SrV2Rh2 (I4/mmm)
functional: ML-r2SCAN
ħω_p: 2.73 eV